According to ML-r2SCAN shifted to the HSE06 gap, Bi4Ti3Se12 (C2/m) has a double refraction at long wavelengths of 0.78.